Estimates, from a fitted model

Columns: ML-estimated elastic constant C11 [GPa]; ML-estimated formation enthalpy [eV/atom]
AgBr0.9F0.1 | 56 -0.53
Pd0.15Ni0.85 | 246 -0.03
GaFeW | 328 -0.09
Gd0.02Y0.98B5.7 | 456 -0.46
dithallium trisulfide | 38.5 -0.24
Te0.75S0.25 | 30.7 -0.01
Ta8W | 293 -0.03
TmBr3 | 40.4 -2.16